Formula, Theory, Remark, Conduction band offset E_c(In0.6875Ga0.3125As0.5P0.5) − E_c(GaAs0.3125Sb0.6875) [eV]
GaAsSb (Sb content 68.75%)/In0.6875Ga0.3125As0.5P0.5 heterostructure on InP(001), ML-HSE06+SOC, this method failed a lab check, -0.42